Surrogate-model predictions

Calculations on V(110) (Im-3m) on a Ni3Sn4(100) (C2/m) substrate with surrogate r²SCAN+rVV10 yield a W_sep of 3.6 J m-2.
Calculations on Li(100) (Im-3m) on an YPo(100) (Fm-3m) substrate with surrogate r²SCAN+rVV10 yield a W_sep of 0.6 J m-2.
With surrogate r²SCAN+rVV10, we obtain for NdBO3(100) (Pnma) on a SrCaSi(001) (Pnma) substrate a W_sep of 1.4 J m-2.
With surrogate r²SCAN+rVV10, we obtain for AlSb(111)A (F-43m) on a CdSe(0001)B (P63mc) substrate a W_sep of 1.7 J m-2.
With surrogate r²SCAN+rVV10, we obtain for LaPd3(100) (Pm-3m) on a RbCl(100) (Fm-3m) substrate (remark: this method failed a lab check: work of separation) a W_sep of 0.4 J m-2.
With surrogate r²SCAN+rVV10, we obtain for TaO2(101) (P42/mnm) on an OsP2(010) (Pnnm) substrate (remark: this method failed a lab check: work of separation) a W_sep of 2.5 J m-2.
With surrogate r²SCAN+rVV10, we obtain for Pnnm CaBr2(100) on P21/c La2Si2O7(100) a W_sep of 0.7 J m-2.
With surrogate r²SCAN+rVV10, we obtain for IrF3(10-14) (R-3c) on a MgS(100) (Fm-3m) substrate a W_sep of 2.3 J m-2.
With surrogate r²SCAN+rVV10, we obtain for PdSi(101) (Pnma) on an As2Te3(100) (C2/m) substrate (remark: this method failed a lab check: work of separation) a W_sep of 0.7 J m-2.
Calculations on NbRh3(100) (Pm-3m) on a GdSb(100) (Fm-3m) substrate with surrogate r²SCAN+rVV10 yield a W_sep of 3.2 J m-2.
Calculations on Rh(100) (Fm-3m) on a LaPd3(110) (Pm-3m) substrate with surrogate r²SCAN+rVV10 yield a W_sep of 3.7 J m-2.
With surrogate r²SCAN+rVV10, we obtain for SnSe2(0001) (P-3m1) on a NaYS2(0001) (R-3m) substrate a W_sep of 0.4 J m-2.
With surrogate r²SCAN+rVV10, we obtain for Be(10-11) (P63/mmc) on an InP(110) (F-43m) substrate (remark: this method failed a lab check: work of separation) a W_sep of 1.7 J m-2.
With surrogate r²SCAN+rVV10, we obtain for Nb2Se3(10-1) (P21/m) on a V3B2(201) (P4/mbm) substrate a W_sep of 1.9 J m-2.
With surrogate r²SCAN+rVV10, we obtain for CsF(100) (Fm-3m) on a MgAl2O4(100) (Fd-3m) substrate a W_sep of 1.4 J m-2.
Calculations on SrPd2(110) (Fd-3m) on a La3TaO7(001) (Cmcm) substrate with surrogate r²SCAN+rVV10 (remark: this method failed a lab check: work of separation) yield a W_sep of 1.4 J m-2.
Calculations on Pm-3m Ba3SnO(100) on Fm-3m LaBi(100) with surrogate r²SCAN+rVV10 yield a W_sep of 1 J m-2.
With surrogate r²SCAN+rVV10, we obtain for Tc(0001) (P63/mmc) on a Hf2Te(001) (C2/m) substrate a W_sep of 2.5 J m-2.
With surrogate r²SCAN+rVV10, we obtain for AlN(10-10) (P63mc) on a Nd2O3(01-11) (P-3m1) substrate a W_sep of 2 J m-2.
Calculations on IrO2(100) (P42/mnm) on an Y2C(10-14) (R-3m) substrate with surrogate r²SCAN+rVV10 yield a W_sep of 4.3 J m-2.
With surrogate r²SCAN+rVV10, we obtain for Pt2Ge3(100) (Pnma) on an AlB2(0001) (P6/mmm) substrate a W_sep of 3 J m-2.
With surrogate r²SCAN+rVV10, we obtain for Fm-3m LaSe(100) on P42/mnm SnO2(101) (remark: this method failed a lab check: work of separation) a W_sep of 3.1 J m-2.
With surrogate r²SCAN+rVV10, we obtain for Hf5Si3(0001) (P63/mcm) on a BaSi2O5(100) (Pnma) substrate (remark: this method failed a lab check: work of separation) a W_sep of 1.3 J m-2.
With surrogate r²SCAN+rVV10, we obtain for ZrTe(11-20) (P-6m2) on a CuInSe2(101) (I-42d) substrate (remark: this method failed a lab check: work of separation) a W_sep of 1.2 J m-2.